Q: What does ML-r2SCAN meta-GGA give for Y4Mg5Ir7Pt8 (#229)?
A: The compression modulus is 170 GPa.